Formula; Functional; V_CPD [eV]
face-centered cubic Pt (100)/face-centered cubic Pt (111) interface; ML-r2SCAN+rVV10; -0.01
hexagonal LiPd (101̄0)/tetragonal Ta₂Se (001) interface; ML-r2SCAN+rVV10; 0.86
I4/mmm VNi3(001) on P4/mmm CuAu(110); ML-r2SCAN+rVV10; -0.10
Fm-3m Cu(111) on P63/mcm Ti5Si3(10-10); ML-r2SCAN+rVV10; 1.06